Surrogate-model predictions for materials that may not exist.

crystal; space group; case; functional; remark; result
Nb14Hg3S24; P1; -; ML-DFT (r2SCAN); -; plasma frequency 1.2 eV
ZrMn2O4; Ccce; -; ML-hybrid DFT (HSE06); -; predicted band gap 3.2 eV
Mo6ThO8; R-3; neutral O vacancy, μ_O at the O-rich limit; ML-DFT (r2SCAN); -; ΔE_f 5.1 eV
Pb(111)/Al-terminated 211 MAX-structured V2AlC(0001) interface; -; -; ML-r2SCAN+rVV10; this method failed a lab check; W_sep 1.3 J m⁻²
crystalline Ti3MoN4/amorphous HfO2 interface; -; -; ML-DFT (r2SCAN); "a learned potential made the glass; this method failed a lab check"; effective workfunction Φ_eff 3.8 eV
SrNi4Bi2Sb3Ru; Pmmm; (210) facet; an ML model of the study of adsorption in HSE06 (starting from r2SCAN's structures); -; HSE06 adsorption energy of H -0.4 eV
Rb2TeSeS; Cc; -; ML-r2SCAN+rVV10; -; average electron effective mass 0.4 m0
Cr3Si on AlP(001); -; -; ML-DFT (r2SCAN); -; γ_int 2.0 J m⁻²
a-Al2O3-SiO2-Sc2O3 (41.4 mol% Al2O3 and 9 mol% Sc2O3, balance SiO2); -; -; an ML model of a learned potential; -; density 2.7 g/cm3
a-Si0.72Zr0.28O2; -; -; ML-r2SCAN+rVV10; a learned potential made the glass; density 3.0 g/cm3
Pm-3m FeCo(110) on top of I-42d AgGaS2(101); -; -; ML-r2SCAN+rVV10 with HSE06 band edges; this method failed a lab check; n-type Schottky barrier 0.8 eV
junction between InxAl1−xN (x = 0.3125) and InxAl1−xN (x = 0.125) on a (10−10) In0.375Al0.625N substrate; -; -; ML-HSE06 + SOC; this method failed a lab check; conduction band step from In0.3125Al0.6875N to In0.125Al0.875N 0.7 eV
MgIr6Ge4; P-6m2; -; ML-DFT (r2SCAN); -; resistivity ρ at 300 K 49 μΩ-cm
CuAl2O4; I41/amd; (100) surface; ML-DFT (r2SCAN); -; surface formation energy 1.5 J m⁻²
Ni3Fe3Zn4Mg2; P4mm; -; ML-DFT (PBEsol); -; shear elastic modulus 53 GPa
a-B2O3-ZnO-ZrO2 (46 mol% B2O3 and 7.3 mol% ZrO2, balance ZnO); -; -; ML-r2SCAN+rVV10; a learned potential made the glass; ΔE_f -2.3 eV/atom
Pt3Mn2Y6Ca4O24; P21/c; (11-1) facet; ML-DFT (r2SCAN); -; E_vac − E_F 5.4 eV
junction between GaSb and In0.6875Ga0.3125As0.5P0.5 on a (001) In0.25Al0.75Sb substrate; -; -; ML-HSE06 + SOC; this method failed a lab check; valence band step from In0.6875Ga0.3125As0.5P0.5 to GaSb 0.5 eV
Ta4AsSe8; Pbam; (111) facet; ML-DFT (r2SCAN); -; H adsorption energy (r2SCAN) -0.2 eV
I4/m Nb5Se4(100) on P21/m MoTe2(001); -; -; ML-r2SCAN+rVV10; this method failed a lab check; W_sep 0.3 J m⁻²
a-As37S14Se49; -; -; ML-DFT (r2SCAN); a learned potential made the glass; DC dielectric constant 11
MgZnSn2As4; I-4; Mg vacancy; ML-hybrid DFT (HSE06); further charges may be stable; donor level (+/0) above E_v 0.4 eV
C13H15NO4; P-1; -; ML-r2SCAN+rVV10; -; m_h* 9 m0
AgGa2Sr6Na8AsP8; Cmm2; -; ML-DFT (r2SCAN); -; formation enthalpy -0.9 eV/atom